At the ML-r2SCAN shifted to the HSE06 gap level, CsCaInF$_6$ [No. 74] shows a refractive index at 589 nm of 1.43. According to ML-r2SCAN shifted to the HSE06 gap, La3NF6 [P-1] has a refractive index at 589 nm of 1.77. At the ML-r2SCAN+rVV10 shifted to the HSE06 gap level, BaMg$_2$Ge$_3$As$_4$P$_2$Se$_{24}$ [No. 160] shows a refractive index at 589 nm of 3.48. According to ML-r2SCAN+U shifted to the HSE06 gap, LaMo$_2$O$_6$ [No. 12] has a refractive index at 589 nm of 2.26. According to ML-r2SCAN+U+rVV10 shifted to the HSE06 gap, KPbTiCl$_6$ [No. 9] has a refractive index at 589 nm of 1.89. At the ML-r2SCAN+rVV10 shifted to the HSE06 gap level, K$_2$TcBr$_4$Cl$_2$ [No. 12] shows a refractive index at 589 nm of 2.14. At the ML-r2SCAN shifted to the HSE06 gap level, Ca$_3$P$_4$ [No. 43] shows a refractive index at 589 nm of 3.78. At the ML-r2SCAN shifted to the HSE06 gap level, CaMgMnP$_2$ [No. 156] shows a refractive index at 589 nm of 3.25. According to ML-r2SCAN shifted to the HSE06 gap, KYGeTe$_4$ [No. 62] has a refractive index at 589 nm of 3.32. At the ML-r2SCAN shifted to the HSE06 gap level, Ca$_2$Zn$_2$Sn$_3$Ir$_3$S$_7$ [No. 4] shows a refractive index at 589 nm of 3.72. At the ML-r2SCAN shifted to the HSE06 gap level, NaRhAs$_2$O$_7$ [No. 4] shows a refractive index at 589 nm of 1.96. At the ML-r2SCAN shifted to the HSE06 gap level, Na$_2$Ca$_3$Ga$_2$F$_{14}$ [No. 199] shows a refractive index at 589 nm of 1.43. At the ML-r2SCAN shifted to the HSE06 gap level, TiGe$_3$O$_8$ [No. 14] shows a refractive index at 589 nm of 2.10. At the ML-r2SCAN+U shifted to the HSE06 gap level, TiMnNpO$_5$ [No. 2] shows a refractive index at 589 nm of 2.32. At the ML-r2SCAN+rVV10 shifted to the HSE06 gap level, Tl$_2$GeI$_2$F$_4$ [No. 12] shows a refractive index at 589 nm of 2.14. At the ML-r2SCAN shifted to the HSE06 gap level, Ba$_2$MgZrS$_5$ [No. 36] shows a refractive index at 589 nm of 2.54. According to ML-r2SCAN shifted to the HSE06 gap, Cs$_4$MnSnRh$_3$F$_{16}$ [No. 166] has a refractive index at 589 nm of 1.78. According to ML-r2SCAN shifted to the HSE06 gap, HfH$_2$Po [No. 160] has a refractive index at 589 nm of 3.82. According to ML-r2SCAN+rVV10 shifted to the HSE06 gap, C$_{20}$H$_{15}$InP$_2$Ge [No. 15] has a refractive index at 589 nm of 2.03. According to ML-r2SCAN shifted to the HSE06 gap, calcium metaphosphate [No. 193] has a refractive index at 589 nm of 1.58. According to ML-r2SCAN shifted to the HSE06 gap, VHf$_2$N(PN$_4$)$_3$ [No. 150] has a refractive index at 589 nm of 2.24. At the ML-r2SCAN+U shifted to the HSE06 gap level, Mn$_3$CrB$_6$Te$_2$O$_{24}$ [No. 1] shows a refractive index at 589 nm of 2.08. According to ML-r2SCAN shifted to the HSE06 gap, Ca$_4$La$_5$Sc$_3$Ti$_6$Ni$_2$O$_{30}$ [No. 14] has a refractive index at 589 nm of 2.21. According to ML-r2SCAN shifted to the HSE06 gap, Zr$_4$O$_5$N$_2$ [No. 108] has a refractive index at 589 nm of 2.45. According to ML-r2SCAN shifted to the HSE06 gap, Ag$_2$UB$_2$O$_7$ [No. 15] has a refractive index at 589 nm of 1.97. According to ML-r2SCAN+rVV10 shifted to the HSE06 gap, Pt$_3$H$_5$N$_3$Se$_2$ [No. 33] has a refractive index at 589 nm of 3.47. At the ML-r2SCAN shifted to the HSE06 gap + spin-orbit coupling level, Bi$_2$PbO$_5$ [No. 15] shows a refractive index at 589 nm of 2.79. According to ML-r2SCAN+rVV10 shifted to the HSE06 gap, BaGa2Se4 [I422] has a refractive index at 589 nm of 2.48. According to ML-r2SCAN+U shifted to the HSE06 gap, Lu2V2O7 [C2/m] has a refractive index at 589 nm of 2.15. According to ML-r2SCAN+rVV10 shifted to the HSE06 gap, C$_7$H$_6$N$_4$S [No. 2] has a refractive index at 589 nm of 2.01. According to ML-r2SCAN+rVV10 shifted to the HSE06 gap, SrEr$_2$Mo$_2$S$_9$ [No. 35] has a refractive index at 589 nm of 3.08. According to ML-r2SCAN shifted to the HSE06 gap, Ba$_2$GdCu$_5$S$_6$ [No. 12] has a refractive index at 589 nm of 2.87.